Estimates, from a fitted model

# ML-estimated band gap [eV]
P2 Sn1 = 0.9
Ag1 Cu1 Ge1 Hg1 S4 = 1.4
Zn2W3O8 = 1.8
Rh₁.₆Ir₀.₄TeO₆ = 1.4
Rb2NaBiBr6 = 2.5
Ag1 Br6 Cs2 Er1 = 4.1
ordered CsIn₀.₅Ga₀.₅Se₂ = 2.7
In0.25Ga0.75Se (R3m) = 1.8
Mg0.7Hg0.3Sc2S4 = 2.3
Na₂Ga₀.₄GeIn₁.₆S₆ = 3.2
Ge2 Li9 O10 S6 V3 = 2.5
Cs3Bi1.52Sb0.48Br9 = 2.5
Ge4 In2 Ir4 Pd1 = 0.48
CaAg2Sb2S5 = 1.7
Ba2 Ge2 S7 Zn1 = 3.3
Ca0.01Ba0.99GdCuSe3 = 2.0
NaSmGeSe4 = 2.2
Dy2MnIrS6 = 1.1
Ba4Ni(ReO6)2 = 2.2
Cu₀.₆₃₅Ga₀.₅₄In₀.₀₆Ge₀.₃₉S₂ = 2.3
Li2CuW2S6O2 (P-1) = 1.3
PbSe₀.₈S₀.₂ = 0.24
Mo0.75Ta0.25PS3 = 1.1
Ir1 Mg3 O9 Os2 = 0.42